Neural-network predictions for materials that may not exist (not simulated directly):

With ML-DFT-r2SCAN, we obtain for CuTiFeCo3GaAl [R3m] a bulk elastic modulus of 163 GPa.
Calculations on the (301̄) surface plane of Sr-Mg-Au compound Sr₄MgAu [P2₁/m, #11] with ML-RPBE yield a RPBE ΔE_ads(*H) of -0.6 eV.